Estimated by a model fitted to DFT

film of ZrC(100) (Fm-3m) on TmOI(001) (P4/nmm); surrogate r2SCAN+rVV10 (remark: this method failed a lab check: work of separation); work of separation: 0.4 J m-2
Fd-3m YRh2(100) on P6/mmm HfB2(11-20); surrogate r2SCAN+rVV10; work of separation: 4.4 J m-2
film of MnPS<sub>3</sub>(001) (C2/m) on AuI(001) (P4<sub>2</sub>/ncm); surrogate r2SCAN+rVV10; work of separation: 0.2 J m-2
film of Ta<sub>2</sub>N(0001) (P-31m) on RuO<sub>2</sub>(101) (P4<sub>2</sub>/mnm); surrogate r2SCAN+rVV10; work of separation: 5.8 J m-2